compound  space group  theory  refractive index at long wavelengths
Ge3F10  P-1  ML-r²SCAN+U shifted to the HSE06 gap  1.559
CsTa(AsO4)2  C2/m  ML-r²SCAN shifted to the HSE06 gap  1.71
ScSi2As3H2S9  P1  ML-r²SCAN+rVV10 shifted to the HSE06 gap  2.40
NaAsP2O7  P1  ML-r²SCAN shifted to the HSE06 gap  1.67
As2O5  P2/m  ML-r²SCAN shifted to the HSE06 gap  1.85
YFeTeO6  P-31c  ML-r²SCAN+U shifted to the HSE06 gap  1.94
PPt3Rh3S12  Cm  ML-r²SCAN+rVV10 shifted to the HSE06 gap  3.56
CsKSn2Cl6  R3  ML-r²SCAN shifted to the HSE06 gap+SOC  1.90
descloizite (lead zinc vanadate hydroxide)  -  ML-r²SCAN shifted to the HSE06 gap  2.12
YWO4  P-43m  ML-r²SCAN+U shifted to the HSE06 gap  2.23
PbCaCoF6  P-31c  ML-r²SCAN+U shifted to the HSE06 gap  1.567
TeH  C2/m  ML-r²SCAN shifted to the HSE06 gap+SOC  3.13